According to ML-r2SCAN+U+rVV10 shifted to the HSE06 gap, SnNiF4 (C2) has a n at 589 nm of 1.82.
At the ML-r2SCAN+rVV10 shifted to the HSE06 gap level, trifluorosulfonium tetrafluoroborate (Pnma) shows a n at 589 nm of 1.45.
According to ML-r2SCAN+rVV10 shifted to the HSE06 gap, Sr4GeSeI2 (P2/m) has a n at 589 nm of 2.53.
According to ML-r2SCAN+U shifted to the HSE06 gap, Fe2CaBa2O6 (I4/mmm) has a n at 589 nm of 2.15.
At the ML-r2SCAN+rVV10 shifted to the HSE06 gap level, CdTlCl2F (P21/m) shows a n at 589 nm of 1.94.
At the ML-r2SCAN shifted to the HSE06 gap level, Pd2LiHO3 (Immm) shows a n at 589 nm of 3.09.
According to ML-r2SCAN shifted to the HSE06 gap, NiTa2O6 (Pm-3) has a n at 589 nm of 2.28.
According to ML-r2SCAN shifted to the HSE06 gap, In3Al3Sr6Ba2S18 (P1) has a n at 589 nm of 2.29.